Estimates for ideal, clean interfaces

When InTe (100) on top of K2MgH4 (001) is calculated with surrogate r²SCAN+rVV10 (remark: this method failed a lab check: work of separation), the ideal work of separation (W_sep) is 0.32 J m-2.
We ran surrogate r²SCAN+rVV10 on P213 CoSi(100) on P6/mmm AlB2(10-12) and found that its ideal work of separation (W_sep) is 3 J m-2.
When MgPd (111) on top of Sb2S3 (100) is calculated with surrogate r²SCAN+rVV10 (remark: this method failed a lab check: work of separation), the ideal work of separation (W_sep) is 1.55 J m-2.
When MoSi2 (110) on top of cubic HfO2 (111) is calculated with surrogate r²SCAN+rVV10 (remark: this method failed a lab check: work of separation), the ideal work of separation (W_sep) is 1.07 J m-2.
When I41/amd ZrSiO4(100) on Fm-3m Na2O(111) is calculated with surrogate r²SCAN+rVV10, the ideal work of separation (W_sep) is 0.5 J m-2.
When F-43m GaP(111)A on F-43m BeTe(111)B is calculated with surrogate r²SCAN+rVV10, the ideal work of separation (W_sep) is 2.15 J m-2.
We ran surrogate r²SCAN+rVV10 on Cu (100) on top of tetragonal HfO2 (100) (remark: this method failed a lab check: work of separation) and found that its ideal work of separation (W_sep) is 1.15 J m-2.
When NiB (010) on top of Si (111) is calculated with surrogate r²SCAN+rVV10 (remark: this method failed a lab check: work of separation), the ideal work of separation (W_sep) is 2.52 J m-2.
We ran surrogate r²SCAN+rVV10 on Fd-3m LaPt2(111) on Fm-3m Al(111) and found that its ideal work of separation (W_sep) is 2.94 J m-2.
When C2/m CuAl(001) on Fm-3m HoTe(100) is calculated with surrogate r²SCAN+rVV10, the ideal work of separation (W_sep) is 1.69 J m-2.
When Ti3AlC2 (0001) on top of CuAlSe2 (101) is calculated with surrogate r²SCAN+rVV10 (remark: this method failed a lab check: work of separation), the ideal work of separation (W_sep) is 2.49 J m-2.
We ran surrogate r²SCAN+rVV10 on Ti2AlC (0001) on top of SiO2 (001) (P4_12_12) (remark: this method failed a lab check: work of separation) and found that its ideal work of separation (W_sep) is 2.98 J m-2.
We ran surrogate r²SCAN+rVV10 on DyH2 (110) on top of Cu6Sn5 (100) and found that its ideal work of separation (W_sep) is 1.56 J m-2.
We ran surrogate r²SCAN+rVV10 on Ti3AlC2 (0001) on top of ZrB12 (110) and found that its ideal work of separation (W_sep) is 5.5 J m-2.
When Pd (001) on TiSi2 (111) (C54 type) is calculated with surrogate r²SCAN+rVV10 (remark: this method has passed no lab check, and failed one on pairs that react), the separation work is 4.32 J m-2.
When Pb (110) on top of ScNi2 (110) is calculated with surrogate r²SCAN+rVV10, the ideal work of separation (W_sep) is 2.33 J m-2.
We ran surrogate r²SCAN+rVV10 on TaSb2 (10-1) on top of TiB (101) and found that its ideal work of separation (W_sep) is 2.87 J m-2.
We ran surrogate r²SCAN+rVV10 on PaIr3 (100) on top of LaGa2 (10-12) and found that its ideal work of separation (W_sep) is 3.76 J m-2.
We ran surrogate r²SCAN+rVV10 on Ni3Sn4 (20-1) on top of Pb (111) and found that its ideal work of separation (W_sep) is 1.61 J m-2.
When Cs2TeBr6 (100) on top of YN (100) is calculated with surrogate r²SCAN+rVV10, the ideal work of separation (W_sep) is 0.17 J m-2.
We ran surrogate r²SCAN+rVV10 on Ac2O3 (0001) on top of BAs (111)A and found that its ideal work of separation (W_sep) is 1.58 J m-2.
When P4/mmm MnPd(001) on Fm-3m Pt(111) is calculated with surrogate r²SCAN+rVV10, the ideal work of separation (W_sep) is 4.76 J m-2.
When I-42d CuGaS2(101) on Pm-3m Ca3PN(110) is calculated with surrogate r²SCAN+rVV10, the ideal work of separation (W_sep) is 1.16 J m-2.
We ran surrogate r²SCAN+rVV10 on Ir (111) on Mo-terminated A15-type Mo3Si (110) (remark: this method has passed no lab check, and failed one on pairs that react) and found that its separation work is 5.2 J m-2.